Predictions of a model fitted to DFT for possibly hypothetical materials.

ScAl3 (P63/mmc) | ML-DFT (r2SCAN) | ρ(300 K) 11.1 μΩ cm
BaAg3Zn2 (P6/mmm, #191) | ML-r²SCAN+rVV10, from the Fermi surface | average plasma frequency 5.55 eV
Li4NiInN2 (P-3m1, #164) | ML-DFT (r2SCAN) | estimated Eg 0.00 eV
LiAgGa2Se4 (I-4) | ML-DFT (r2SCAN) | r2SCAN-calculated ε_inf 6.35
Fm-3m PtIn2(111) on Fm-3m MgO(100) | ML-r²SCAN+rVV10 (remark: this method failed a lab check) | work of separation per unit area 0.55 J/m^2
(001) CaRu2SiP surface (I4mm, #107) | ML-DFT (r2SCAN) | electron work function 1.99 eV
Ba3Ta6Ti4O26 (P-62m) | ML-DFT (r2SCAN) | modulus of rigidity (G) 73 GPa
(20-21) NbMoC2 surface (P63/mmc, #194) | ML-DFT (r2SCAN) | electron work function 4.05 eV
(101) SrCaHf3O8 surface (Pnma, #62), from the bulk band edges | ML-DFT (r2SCAN) | E_vac − E_VBM 6.13 eV
In0.6875Ga0.3125As0.1875Sb0.8125–In0.875Al0.125Sb heterointerface, coherently strained to (001)-oriented In0.25Al0.75Sb | ML-HSE06 with spin–orbit coupling (remark: this method failed a lab check) | CBM of In0.875Al0.125Sb relative to In0.6875Ga0.3125As0.1875Sb0.8125 0.41 eV
amorphous As61Se39 | ML-r²SCAN+rVV10 (remark: a learned potential made the glass) | formation energy per atom (E_form) 0.03 eV atom⁻¹
amorphous Si66La17Y17 oxide | ML-DFT (r2SCAN) (remark: a learned potential made the glass) | estimated Eg including tail states 4.59 eV
perovskite RbPdF3 | ML-DFT (r2SCAN) | hole effective mass mh* 1.07 m_e
Ca3SnO2F6 (P2/m, #10) | ML-DFT (r2SCAN) | r2SCAN-calculated ε_inf 2.47
NaTaO3–KNbO3 heterointerface, coherently strained to (001)-oriented NaNbO3 | an ML model of a dielectric-dependent hybrid with spin–orbit coupling (remark: this method failed a lab check) | CBM of KNbO3 relative to NaTaO3 -1.18 eV
Ta3Mo on amorphous Al2O3 | ML-DFT (r2SCAN) (remark: a learned potential made the glass; this method failed a lab check) | effective gate work function φm,eff 3.90 eV
AgPaVS4 (Imma, #74) | ML-hybrid DFT (HSE06) | estimated Eg 1.56 eV
(112) PaAu2Sn surface (I4/mmm, #139) | ML-DFT (r2SCAN) | electron work function 3.97 eV
Fd-3m Lu2Sn2O7 (110) with a Pm-3n V3Ge (100) overlayer | ML-r²SCAN+rVV10 (remark: this method failed a lab check) | work of separation per unit area 2.65 J/m^2
AgTaO3–Ba0.5Sr0.5GeO3 heterointerface, coherently strained to (001)-oriented SrTiO3 | an ML model of a dielectric-dependent hybrid with spin–orbit coupling (remark: this method failed a lab check) | VBM of AgTaO3 relative to Ba0.5Sr0.5GeO3 0.27 eV
Hf2SnF11 (Ibam, #72) | ML-hybrid DFT (HSE06) | estimated Eg 1.31 eV
Ba5Al4Te4S7 (Imm2, #44) | ML-DFT (r2SCAN) | direction-averaged phonon thermal conductivity of the isotopically pure crystal at 300 K from the Boltzmann transport equation with r2SCAN 1.29 W m-1 K-1
MnTi3O7 (P-1, #2), V_Mn migration, ion charge: 2, path: the easiest | ML-HSE06 on a learned potential's paths | migration barrier Em 1.17 eV
(001) RbSeTe surface (C2, #5) | ML-r²SCAN+rVV10 | E_vac − E_VBM 3.95 eV